Crystal  Symmetry  Case  Theory  Vacuum work function [eV]
Al2B8ScV  P6mm, No. 183  (10-10) slab  ML-DFT (r2SCAN)  4.13
BaRh2Cr2  I4/mmm  (103) surface  ML-DFT (r2SCAN)  3.12